Mn2O4PtSr2 (Pnma, #62) was studied in ML-r²SCAN and HSE06, where its static dielectric constant κ equals 14.3. post-perovskite CaO3Pt was studied in ML-DFT-r2SCAN, where its static dielectric constant κ equals 11.9. Within ML-r²SCANh, O12Re3Tm (R3, #146) is found to have a static dielectric constant κ of 5.30. Within ML-DFT-r2SCAN, lanthanum gallium oxide (LaGaO3) (R-3c, #167) is found to have a static dielectric constant κ of 33.0. Within ML-DFT-r2SCAN, AgLi2O4Si (P63/m, #176) is found to have a static dielectric constant κ of 9.1. Fe2GeN4Si (P3112, #151) was studied in ML-DFT-r2SCAN, where its static dielectric constant κ equals 13.1. Within ML-DFT-r2SCAN, CoInO6W (P321, #150) is found to have a static dielectric constant κ of 20.3. Within ML-DFT-r2SCAN, AgAsS3Zn (Cc, #9) is found to have a static dielectric constant κ of 11.5.